Estimates from a network trained on simulations for real and hypothetical materials.

Ag2InAsSe4 in I-4, neutral Ag vacancy, Ag-rich by ML-r2SCAN+rVV10 => formation energy 0.19 eV
Ca3LiRb2H6N5 in P-1 by ML-DFT (r2SCAN) => electronic permittivity 3.46
Fm-3m Cu(100) on Pnma Sr2Ge(001) by ML-r2SCAN+rVV10 (remark: this method failed a lab check) => work of separation 1.61 J/m²
Ni8Ga2Al19Ta3Eu3 in P-1 by ML-DFT (r2SCAN) => shear modulus 83 GPa
LiIn2Ga2GeSb3 in P-42m by ML-DFT (r2SCAN) => bulk modulus 47.9 GPa
Ru2Mg in P6_3/mmc, (11-22)-oriented surface by ML-DFT (r2SCAN) => work function 4.24 eV
Ba2FeTeO6 in I4/mmm by ML-hybrid DFT (HSE06) => electronic permittivity 4.11
TiFe2C3 in Immm by ML-DFT (r2SCAN) => mean linear thermal expansion at 300 K 7.4 ppm/K